Estimates for ideal, clean interfaces

cubic K2SiF6(110)/cubic La2O3(110) stack by surrogate r2SCAN+rVV10 -> work of separation 0.56 J m⁻²
Fm-3m Al(111) on F-43m ErAuSn(110) by surrogate r2SCAN+rVV10 (remark: this method failed a lab check: work of separation) -> work of separation 1.97 J m⁻²
P63/mmc PtSn(10-10) on Fd-3m Ge(110) by surrogate r2SCAN+rVV10 (remark: this method failed a lab check: work of separation) -> work of separation 2.06 J m⁻²
rhombohedral Sb(0001)/rhombohedral YOF(01-12) stack by surrogate r2SCAN+rVV10 (remark: this method failed a lab check: work of separation) -> work of separation 0.3 J m⁻²
Im-3m Ta(110) on Cmc21 HfGeTe4(010) by surrogate r2SCAN+rVV10 (remark: this method failed a lab check: work of separation) -> work of separation 1.99 J m⁻²
Rh(111)–YAlO3(010) (orthorhombic perovskite type) interface by surrogate r2SCAN+rVV10 (remark: this method failed a lab check: a work of adhesion's change between two substrates) -> work of separation 2.26 J m⁻²
L12 NbRh3(100)/anticotunnite Cs2S(100) stack by surrogate r2SCAN+rVV10 (remark: this method failed a lab check: work of separation) -> work of separation 0.65 J m⁻²
hexagonal PtSb(10-10)/orthorhombic YGe3(010) stack by surrogate r2SCAN+rVV10 -> work of separation 1.9 J m⁻²
Cmcm YSi(001) on P63/mmc PtSn(10-10) by surrogate r2SCAN+rVV10 -> work of separation 2.15 J m⁻²
rock-salt ThGe(100)/cubic ZrMo2(110) stack by surrogate r2SCAN+rVV10 -> work of separation 2.98 J m⁻²
tetragonal Bi2OS2(001)/cubic RbH(100) stack by surrogate r2SCAN+rVV10 -> work of separation 0.24 J m⁻²
Cmcm HfSi2(001) on Pnma Pd3B(010) by surrogate r2SCAN+rVV10 -> work of separation 3.3 J m⁻²
tetragonal MoO2(100)/cubic AuZn(100) stack by surrogate r2SCAN+rVV10 -> work of separation 1.46 J m⁻²
Pnnm PtGe2(110) on P42/mnm TiO2(100) by surrogate r2SCAN+rVV10 (remark: this method failed a lab check: work of separation) -> work of separation 0.5 J m⁻²
Pnma Ca2Sn(001) on F-43m BeSe(100) by surrogate r2SCAN+rVV10 -> work of separation 1.28 J m⁻²
α-Ga(001)/CrSi2-type TaGe2(0001) stack by surrogate r2SCAN+rVV10 -> work of separation 2.05 J m⁻²